These calculated values have been blurred a little, so none is exact

Task: estimate the approximate HSE06 result for Si on Al's site next to a vacancy of Al in zinc-blende AlAs (space group F-43m) (remark: Si_Al–v_Al can rearrange into a lower defect; v_Al can rearrange into a lower defect).
Answer: energy released by the reaction Si_Al(+1) + v_Al(-1) → Si_Al–v_Al(0) 0.34 eV

Q: What does approximate HSE06 give for Nb on Zr's site next to a vacancy of Zr in monoclinic ZrO2 (remark: the host may rearrange around Nb_Zr–v_Zr(0); the host may rearrange around v_Zr(0); v_Zr can rearrange into a lower defect)?
A: The binding energy (positive if they attract) (between neutral defects) is 2.46 eV.

Q: What does approximate HSE06 give for substitutional Ga on the Hf site and Si substituting for Hf side by side in HfZrO4 (space group Pc) (an ordered alloy)?
A: The binding energy (positive if they attract) (Ga_Hf(-1) + Si_Hf(+1) → Ga_Hf–Si_Hf(0)) is 0.42 eV.

Q: What does approximate HSE06 give for the nearest-neighbour configuration of Ga on the In sublattice and interstitial O in bixbyite In2O3 (remark: Ga_In–O_i(-2) is lower with its parts further apart; at or just beyond a band edge in HSE06)?
A: The transition level above valence band (0/-2) is 2.5 eV.

Q: What does approximate HSE06 give for interstitial Ru atoms in charge state +2 in wurtzite ZnO (remark: At the highest saddle the closed shell isn't the lowest electronic state; If the spin changes on the way, to 4 unpaired electrons, the barrier in r2SCAN in the smaller cell could be as low as 1.13 eV; If the spin changes on the way, to 2 unpaired electrons, the barrier in r2SCAN could be as low as 1.01 eV; If the spin changes on the way, to 2 unpaired electrons, the barrier in HSE06 could be as low as 1.35 eV)?
A: The energy barrier for diffusion (excluding formation) (within the (0 0 1) plane) is 2.49 eV.

Task: estimate the approximate HSE06 result for the nearest-neighbour configuration of the Ca vacancy and an interstitial H atom in CaF2 (space group Fm-3m) (remark: the host may rearrange around v_Ca(0)).
Answer: binding energy with pair and constituents neutral 6.69 eV

Q: What does approximate HSE06 give for B at a site normally held by Mg and Ga on the Mg sublattice on neighbouring sites in rock-salt MgO?
A: The binding energy in the neutral charge state is 1.45 eV.

Q: What does approximate HSE06 give for carbon replacing a nitrogen atom in β-Si3N4?
A: The transition level for +1/0 relative to the VBM is 0.53 eV.